A fitted model's guesses for materials that may not exist:

Calculations on In and Ru on each other's sites in MgCo3Ru3InAl4 in Pmmm (charge: 0) with ML-DFT-r2SCAN yield an antisite pair formation energy (nearby sites) of 1.64 eV.

Calculations on As/Sb site exchange in In4Sb3As in P-43m (charge: 0) with ML-r2SCAN+rVV10 yield an antisite pair formation energy (nearby sites) of -0.13 eV.

With ML-DFT-r2SCAN, we obtain for Cu/Ga site exchange in GaCu3 in Pmmn (charge: 0) an antisite pair formation energy (nearby sites) of 0.41 eV.

Calculations on Zr/Bi site exchange in Bi2Zr in Cmce (charge: 0) with ML-r2SCAN+rVV10 yield an antisite pair formation energy (nearby sites) of 2.55 eV.

With ML-DFT-r2SCAN, we obtain for Si/Sm site exchange in SmLaSiO5 in C2/m (charge: 0) an antisite pair formation energy (nearby sites) of 5.24 eV.

Calculations on Co/In site exchange in InCo2Sm in Pmma (charge: 0) with ML-DFT-r2SCAN yield an antisite pair formation energy (nearby sites) of 1.22 eV.

Calculations on Ge/Ba site exchange in Ba5Ge3 in P63/mcm (charge: 0) with ML-DFT-r2SCAN yield an antisite pair formation energy (nearby sites) of 3.16 eV.

Calculations on Co/Ir site exchange in IrCo8 in I4/mmm (charge: 0) with ML-DFT-r2SCAN yield an antisite pair formation energy (nearby sites) of -0.06 eV.

With ML-DFT-r2SCAN, we obtain for Si/Zn site exchange in Zn5HgSi6As12 in I-4 (charge: 0) an antisite pair formation energy (nearby sites) of 0.94 eV.

Calculations on N/W site exchange in W5N6 in P6322 (charge: 0) with ML-DFT-r2SCAN yield an antisite pair formation energy (nearby sites) of 10.53 eV.

With ML-r2SCAN+U, we obtain for Ca/Sb site exchange in CaSb2O4 in P42/mbc (charge: 0) an antisite pair formation energy (nearby sites) of 2.05 eV.

With ML-DFT-r2SCAN, we obtain for Pt/Au site exchange in Au5PtLa6 in Immm (charge: 0) an antisite pair formation energy (nearby sites) of -0.06 eV.

Calculations on Al/In site exchange in In3Al2Ba3Sb4As3 in P-1 (charge: 0) with ML-r2SCAN+rVV10 yield an antisite pair formation energy (nearby sites) of 0.02 eV.

Calculations on Ta and Si on each other's sites in Al2Ta3Si2 in Pbam (charge: 0) with ML-DFT-r2SCAN yield an antisite pair formation energy (nearby sites) of 2.52 eV.

With ML-DFT-r2SCAN, we obtain for Ta and Ti on each other's sites in TiTaO3F3 in R3 (charge: 0) an antisite pair formation energy (nearby sites) of 0.27 eV.

With ML-DFT-r2SCAN, we obtain for Ge/Hf site exchange in TaHfGe3Se3 in P321 (charge: 0) an antisite pair formation energy (nearby sites) of 2.73 eV.